| formula | space group | case | functional | remark | result |
|---|---|---|---|---|---|
| Be4 O1 Te4 Zn1 (11$\bar{2}$0) surface | #194 | - | ML-r2SCAN | - | γ$_{surf}$ 0.27 J m-2 |
| BaAuZn2Al | I4mm | neutral Al vacancy, Al-rich | ML-r2SCAN | - | ΔE$_{f}$ 0.97 eV |
| Rb2U3O8(TiO3)2 | P-1 | - | ML-r2SCAN | - | high-frequency relative permittivity 3.76 |
| Cr3 In1 Nb2 | #166 | - | ML-r2SCAN | - | Drude plasma energy ħΩ_p 2.94 eV |
| In$_{0.875}$Al$_{0.125}$P/Al$_{0.375}$Ga$_{0.625}$P heterojunction on GaAs(110) | - | - | ML-HSE06 + spin-orbit coupling | this method failed a lab check | band offset VBM(In$_{0.875}$Al$_{0.125}$P) − VBM(Al$_{0.375}$Ga$_{0.625}$P) 0.20 eV |
| Cd16 Fe1 Hg15 O16 S16 | #1 | - | ML-r2SCAN | - | predicted energy band gap 0.00 eV |
| Ca6 N2 Se3 | #167 | - | ML-r²SCAN and r²SCAN+rVV10 | - | high-frequency relative permittivity 5.37 |
| melt-quenched amorphous Ga$_{0.38}$La$_{0.31}$Mg$_{0.25}$Na$_{0.06}$O$_{1.315}$ | - | - | ML-r²SCAN with HSE06's shift | a learned potential made the glass; this method failed a lab check | predicted Tauc gap 4.59 eV |
| Na3 O4 Ta1 | #31 | - | ML-r2SCAN | without LO-TO splitting | maximum zone-center phonon frequency (no LO-TO splitting) 823 cm-1 |
| Mg2 Mn1 Zn2 | #65 | - | ML-r2SCAN | - | Drude plasma energy ħΩ_p 5.35 eV |
| Ba1 Se4 Sn1 Zn1 | #9 | - | ML-r2SCAN | - | electron effective mass 0.56 m_0 |
| As4 S7 Sn1 | #164 | - | ML-HSE06+D3 | - | formation enthalpy -0.12 eV atom⁻¹ |